Surrogate-model predictions

According to surrogate r2SCAN+rVV10, a hexagonal NbB₂(112̄0)/triclinic HfZrO₄(001) [baddeleyite (001)] junction (remark: this method failed a lab check: work of separation) has a W_sep of 1.81 J m-2.
At the surrogate r2SCAN+rVV10 level, a rhombohedral MgPdF₆(011̄2)/tetragonal MgSb₂O₆(101) junction shows a W_sep of 0.75 J m-2.
According to surrogate r2SCAN+rVV10, a tetragonal La₂Pd₂O₅(110)/tetragonal SnO₂(101) junction has a W_sep of 1.86 J m-2.
According to surrogate r2SCAN+rVV10, a tetragonal Ir₃Si(101)/tetragonal Co₂B(101) junction has a W_sep of 4.57 J m-2.
According to surrogate r2SCAN+rVV10, a cubic MgPd(100)/cubic TmAu(110) junction has a W_sep of 2.83 J m-2.
According to surrogate r2SCAN+rVV10, a hexagonal PdTe(101̄0)/tetragonal NbIr(110) junction has a W_sep of 2.8 J m-2.
At the surrogate r2SCAN+rVV10 level, a tetragonal YSi₂(001)/cubic SmRh(110) junction shows a W_sep of 2.89 J m-2.
According to surrogate r2SCAN+rVV10, a tetragonal Pd₄Se(110)/tetragonal Ba₃In₂O₆(001) junction (remark: this method failed a lab check: work of separation) has a W_sep of 1.46 J m-2.
At the surrogate r2SCAN+rVV10 level, a tetragonal AgGaSe₂(103)/4H SiC(101̄0) junction shows a W_sep of 2.22 J m-2.
At the surrogate r2SCAN+rVV10 level, Pt(111) on Al-ended Nb2AlC(0001) (211 MAX structure) (remark: this method has passed no lab check, and failed one on pairs that react) shows a W_sep of 5.16 J m-2.
According to surrogate r2SCAN+rVV10, a tetragonal NbGa₃(001)/hexagonal ZnO(112̄0) junction (remark: this method failed a lab check: work of separation) has a W_sep of 1.92 J m-2.
According to surrogate r2SCAN+rVV10, Zr(0001) on YSi(111) (CrB structure) (remark: this method has passed no lab check, and failed one on pairs that react) has a W_sep of 2.71 J m-2.
According to surrogate r2SCAN+rVV10, a trigonal Ba₅Ta₄O₁₅(0001)/orthorhombic BiTaO₄(010) junction has a W_sep of 0.88 J m-2.
According to surrogate r2SCAN+rVV10, a monoclinic Ni₃Sn₄(001)/rhombohedral PdCoO₂(011̄5) junction has a W_sep of 2.42 J m-2.
According to surrogate r2SCAN+rVV10, a cubic Ta(100)/orthorhombic NiB(111) junction has a W_sep of 5.87 J m-2.
According to surrogate r2SCAN+rVV10, a hexagonal Ta₃AlC₂(0001)/cubic AlAs(111)B junction (remark: this method failed a lab check: work of separation) has a W_sep of 3.48 J m-2.
According to surrogate r2SCAN+rVV10, a tetragonal ZnF₂(100)/triclinic Te₃SeO₈(001) junction has a W_sep of 0.41 J m-2.
According to surrogate r2SCAN+rVV10, Pm-3m FeRh(110) on Fd-3m Ti2C(100) has a W_sep of 3.59 J m-2.
At the surrogate r2SCAN+rVV10 level, P42/mnm MoO2(100) on Pm-3n Mo3Ga(110) shows a W_sep of 2.99 J m-2.
At the surrogate r2SCAN+rVV10 level, a cubic LaCd(100)/hexagonal TaB₂(0001) junction shows a W_sep of 3.83 J m-2.
At the surrogate r2SCAN+rVV10 level, a hexagonal Mg(101̄0)/hexagonal FeSn(0001) junction shows a W_sep of 2.11 J m-2.
At the surrogate r2SCAN+rVV10 level, a tetragonal ZrH₂(112)/trigonal Sc₂C(011̄1) junction shows a W_sep of 2.44 J m-2.
According to surrogate r2SCAN+rVV10, a hexagonal Ti₂AlC(0001)/orthorhombic CuSe₂(010) junction has a W_sep of 3.97 J m-2.
At the surrogate r2SCAN+rVV10 level, a trigonal Pr₂O₃(0001)/orthorhombic Ag₃AsS₄(010) junction shows a W_sep of 1.04 J m-2.